Estimates, from a fitted model

For each compound: ML-estimated linear coefficient of thermal expansion [10⁻⁶/K]; ML-estimated highest zone-centre phonon frequency [cm⁻¹]; ML-estimated Debye temperature [kelvin]
MgRu₁.₉₇Ir₀.₀₃O₅: 7.2, 729, 487
Cd₀.₈₉Mg₀.₁₁: 30.2, 166, 181
Cl₀.₉₂Ge₀.₀₈: 35.1, 564, 144
Cs₅InTe₄: 30.2, 156, 102
SiBi4O8 (Pnma): 11.4, 931, 266
Zn₂Cr₂P₆O₂₃: 11.3, 1306, 441
PbMn2N4 (I41/amd): 14.9, 993, 304
Fe1.2Mn0.8N0.636C0.204: 13.2, 826, 474
RhAg₀.₉₅Sb₀.₉₅P₀.₀₅: 14.4, 252, 228
AsLa₂ (P4/nmm, tetragonal): 12.3, 157, 237
Ba₂DyTaO₆: 7.0, 818, 422
LiGePO₅: 9.1, 1179, 597
InLi6NaTe5: 23.7, 341, 200
Zn₃Si₂O₇: 3.5, 1018, 457
SrSb₂O₄: 14.0, 710, 241
C₆.₈₅Si₀.₁₅H₉N₃O₄: 27.0, 3318, 315